Machine-learning estimates, not calculations

cubic LaZn(111)/tetragonal CoPt(001) interface
functional: estimated r2SCAN+rVV10
work of interfacial separation: 3.57 J m-2

hexagonal Mo2GaC(10-12)/hexagonal Zr(10-10) interface
functional: estimated r2SCAN+rVV10
work of interfacial separation: 4.46 J m-2